Calculated results with some random noise added

formula, space group, case, theory, remark, result
o-HfO2, Pca21, Lu at a Hf site, approximate HSE06, the host may rearrange around Lu_Hf(+1), +1/0 thermodynamic level (from VBM) 0.03 eV
sapphire (Al2O3), -, Mg_Al-Mg_Al complex, approximate HSE06, -, 0/-1 level relative to the VBM 0.52 eV
3C-SiC, F-43m, "Si vacancy paired with an extra, interstitial H atom", approximate HSE06, v_Si–H_i can rearrange into a lower defect, E(0/-1) − E_VBM 1.04 eV
bixbyite In2O3, Ia-3, complex of gallium in place of one indium atom and a vacant indium site, approximate HSE06, -, E(0/-1) − E_VBM 2.35 eV
wurtzite AlN, P63mc, magnesium on the aluminum site beside a Li_Al substitution, approximate HSE06, -, position of the 0/-1 level above the VBM 1.09 eV
C, Fd-3m, P_C-P_C complex, approximate HSE06, P_C–P_C(0) has rearranged away from the named sites; the host may rearrange around P_C–P_C(0), transition level above valence band (+2/0) 2.85 eV